Machine-learning estimates, not calculations

## P4/nmm HfSiS(001) on I4/mmm HfH2(101)
ML-predicted r²SCAN+rVV10 results
interfacial work of separation: 1.07 J/m2

## Ca(111) in contact with ZrC(001)
ML-predicted r²SCAN+rVV10 results
remark: this method has passed no lab check, and failed one on pairs that react
interfacial work of separation: 1.69 J/m2

## BaO2(001)/ZnGa2S4(100) junction
ML-predicted r²SCAN+rVV10 results
interfacial work of separation: 0.31 J/m2

## P63/mmc Ti2AlC(0001) on Pnnm RuP2(001)
ML-predicted r²SCAN+rVV10 results
remark: this method failed a lab check: work of separation
interfacial work of separation: 4.96 J/m2

## Ce(001) in contact with TiC(110)
ML-predicted r²SCAN+rVV10 results
remark: this method has passed no lab check, and failed one on pairs that react
interfacial work of separation: 4.19 J/m2

## NbPd3(112)/Lu(10-10) junction
ML-predicted r²SCAN+rVV10 results
interfacial work of separation: 3.75 J/m2

## Zr2Si(001)/TiO(20-1) junction
ML-predicted r²SCAN+rVV10 results
interfacial work of separation: 3.17 J/m2

## FeRh(100)/MgGeAs2(110) junction
ML-predicted r²SCAN+rVV10 results
remark: this method failed a lab check: work of separation
interfacial work of separation: 2.48 J/m2

## Ge(110)/CaNb2O6(100) junction
ML-predicted r²SCAN+rVV10 results
interfacial work of separation: 0.49 J/m2

## Fm-3m ZrB12(110) on Fm-3m CaF2(110)
ML-predicted r²SCAN+rVV10 results
remark: this method failed a lab check: work of separation
interfacial work of separation: 1.22 J/m2

## TiSe(10-10)/TaS3(10-2) junction
ML-predicted r²SCAN+rVV10 results
interfacial work of separation: 0.9 J/m2

## F-43m ZnTe(110) on Fm-3m LiI(110)
ML-predicted r²SCAN+rVV10 results
interfacial work of separation: 0.53 J/m2

## P-4m2 InGaAs2(100) [zincblende (110)] on P21/c Ca3WO6(10-1)
ML-predicted r²SCAN+rVV10 results
interfacial work of separation: 1.11 J/m2

## Pm-3m NiAl(111) on I-42d SiO2(001)
ML-predicted r²SCAN+rVV10 results
remark: this method failed a lab check: work of separation
interfacial work of separation: 2.19 J/m2

## TiTc(100)/PtGeSe(100) junction
ML-predicted r²SCAN+rVV10 results
remark: this method failed a lab check: work of separation
interfacial work of separation: 3.18 J/m2

## LaZn5(0001)/CaGa4O7(100) junction
ML-predicted r²SCAN+rVV10 results
remark: this method failed a lab check: work of separation
interfacial work of separation: 2.26 J/m2

## MoSe2(0001)/BaSiF6(11-20) junction
ML-predicted r²SCAN+rVV10 results
interfacial work of separation: 0.28 J/m2

## R3m InSe(0001) on C2/c SrAl4O7(110)
ML-predicted r²SCAN+rVV10 results
interfacial work of separation: 0.42 J/m2

## SiS2(100)/GaGeTe(0001) junction
ML-predicted r²SCAN+rVV10 results
interfacial work of separation: 0.15 J/m2

## Fm-3m LuS(100) on Fm-3m NaBr(100)
ML-predicted r²SCAN+rVV10 results
remark: this method failed a lab check: work of separation
interfacial work of separation: 0.33 J/m2

## BeS(100)/PbSe(100) junction
ML-predicted r²SCAN+rVV10 results
interfacial work of separation: 0.64 J/m2

## P4/mmm TiAl(101) on R-3c GaF3(0001)
ML-predicted r²SCAN+rVV10 results
remark: this method failed a lab check: work of separation
interfacial work of separation: 2.48 J/m2

## LaMg3(110)/cubic BN(110) junction
ML-predicted r²SCAN+rVV10 results
remark: this method failed a lab check: work of separation
interfacial work of separation: 1.29 J/m2

## CuS(0001)/SrIn2O4(001) junction
ML-predicted r²SCAN+rVV10 results
remark: this method failed a lab check: work of separation
interfacial work of separation: 0.97 J/m2

## Ir(111)/β-W(111) junction
ML-predicted r²SCAN+rVV10 results
interfacial work of separation: 6.41 J/m2

## BeSe(110)/FeSi(110) junction
ML-predicted r²SCAN+rVV10 results
interfacial work of separation: 0.83 J/m2

## V6C5(0001)/Ti2InN(0001) junction
ML-predicted r²SCAN+rVV10 results
interfacial work of separation: 6.18 J/m2

## Co2MnAl(110)/V3B2(201) junction
ML-predicted r²SCAN+rVV10 results
interfacial work of separation: 5.16 J/m2

## YbSi2(10-11)/Y3Ge4(001) junction
ML-predicted r²SCAN+rVV10 results
interfacial work of separation: 2.1 J/m2

## Mo2C(101)/trigonal Pr2O3(01-11) junction
ML-predicted r²SCAN+rVV10 results
remark: this method failed a lab check: work of separation
interfacial work of separation: 2.09 J/m2

## K(110) in contact with Sc2Si2O7(110)
ML-predicted r²SCAN+rVV10 results
remark: this method failed a lab check: a work of adhesion's change between two substrates
interfacial work of separation: 0.51 J/m2

## Pt2Si(101)/BaSiO3(001) junction
ML-predicted r²SCAN+rVV10 results
remark: this method failed a lab check: work of separation
interfacial work of separation: 0.74 J/m2